# Predictions of a model fitted to DFT for possibly hypothetical materials (not first-principles results)

ML-r²SCAN+U run on triclinic ZnSrO(SO₄) (P-1) finished: theoretical density = 4.03 g/cm³
ML-r2SCAN run on trigonal Ba₄Ta₂O₉ (P321) finished: theoretical density = 6.74 g/cm³